Machine-learning estimates, not calculations

Q: What does ML-predicted HSE06 give for Mo on the Ga site neighboring P on the N site in GaN (remark: shallow levels aren't counted)?
A: The E(+/0) - E_VBM is 2.48 eV.

Q: What does ML-predicted HSE06 give for Nb on the Ga site neighboring Zr on the Ga site in β-Ga2O3 (#12)?
A: The E_b (energy released on pairing) for Fermi level at the host's own trapped hole's level is -0.58 eV.

Q: What does ML-estimated r2SCAN give for Ru diffusing interstitially in GaSb (q=+1)?
A: The migration barrier is 0.64 eV.

Task: estimate the ML-HSE06 result for Mn in an interstitial position neighboring N in an interstitial position in Si.
Answer: E_b (energy released on pairing) for (Mn_{i}–N_{i}) (q = +1) formed from Mn_{i} (q = +1) + N_{i} (q = 0) 2.12 eV

Q: What does surrogate HSE06 give for Pt diffusing interstitially in rhombohedral YOF (#166) (q=0)?
A: The migration barrier is 1.43 eV.

Task: estimate the estimated HSE06 result for Te on the P site neighboring H in an interstitial position in InP.
Answer: E_b (energy released on pairing) for Fermi energy at the valence band edge -0.37 eV

Q: What does estimated HSE06 give for Na on the Mg site neighboring S on the O site in MgO?
A: The E_b (energy released on pairing) for (Na_{Mg}–S_{O}) (q = +1) formed from Na_{Mg} (q = -1) + S_{O} (q = +2) is 1.33 eV.

Q: What does ML-estimated HSE06 give for diffusion of Hf-site B via Hf vacancies in polar orthorhombic HfO2 (#29) (q=-5)?
A: The migration barrier is 2.22 eV.

Q: What does ML-predicted r2SCAN give for Ge diffusing interstitially in cuprite Cu2O (#224) (q=0)?
A: The migration barrier is 0.56 eV.

Task: estimate the ML-estimated HSE06 result for F on the Ge site neighboring N on the Si site in zincblende Si0.5Ge0.5 (#216) (chemically ordered alloy).
Answer: E_b (energy released on pairing) for (F_{Ge}–N_{Si}) (q = +2) formed from F_{Ge} (q = +1) + N_{Si} (q = +1) 2.38 eV

Task: estimate the ML-predicted HSE06 result for La on the Ti site neighboring N on the O site in anatase TiO2.
Answer: E_b (energy released on pairing) for Fermi energy at mid-gap 0.59 eV

Q: What does estimated HSE06 give for Pd diffusing interstitially in tetragonal ZrO2 (#137) (q=0)?
A: The migration barrier is 1.19 eV.

Task: estimate the estimated HSE06 result for Se on the As site neighboring a Ga vacancy in GaAs (remark: shallow levels aren't counted).
Answer: E(-/2-) - E_VBM 0.45 eV

Task: estimate the ML-estimated HSE06 result for Mg on the Si site neighboring Cl in an interstitial position in 4H-SiC.
Answer: E_b (energy released on pairing) for neutral pair from neutral constituents 4.06 eV

Task: estimate the ML-predicted HSE06 result for Cu on the Hf site neighboring Mn on the Zr site in ordered Hf0.5Zr0.5O2 (#7) (chemically ordered alloy).
Answer: E_b (energy released on pairing) for (Cu_{Hf}–Mn_{Zr}) (q = -1) formed from Cu_{Hf} (q = -1) + Mn_{Zr} (q = 0) 0.6 eV

Q: What does estimated HSE06 give for C on the S site neighboring Te on the S site in zincblende ZnS (#216)?
A: The E_b (energy released on pairing) for Fermi energy at the conduction band edge is 0.35 eV.

Task: estimate the ML-HSE06 result for Ta on the Ga site neighboring Ti on the In site in CuAu-type In0.5Ga0.5As (chemically ordered alloy) (remark: shallow levels aren't counted).
Answer: E(2+/+) - E_VBM 0.32 eV

Task: estimate the ML-estimated HSE06 result for Hf on the Al site neighboring La on the Al site in AlN (remark: shallow levels aren't counted).
Answer: acceptor ionization energy (0/-) 5.22 eV

Task: estimate the ML-estimated r2SCAN result for Cr diffusing interstitially in rutile GeO2 (#136) (q=0).
Answer: migration barrier 0.85 eV

Task: estimate the ML-HSE06 result for C in an interstitial position neighboring O in an interstitial position in Ge.
Answer: E_b (energy released on pairing) for Fermi energy at the valence band edge 1.19 eV

Q: What does ML-estimated HSE06 give for N diffusing interstitially in CdTe (q=0)?
A: The migration barrier is 0.92 eV.

Task: estimate the ML-predicted r2SCAN result for diffusion of O-site S via O vacancies in rhombohedral LiTaO3 (#161) (q=+2).
Answer: migration barrier 2.03 eV

Task: estimate the estimated HSE06 result for S diffusing interstitially in bixbyite Y2O3 (#206) (q=0).
Answer: migration barrier 1.42 eV

Q: What does estimated HSE06 give for Ga on the Si site neighboring Li in an interstitial position in beta-Si3N4?
A: The E_b (energy released on pairing) for Fermi energy at mid-gap is 0.81 eV.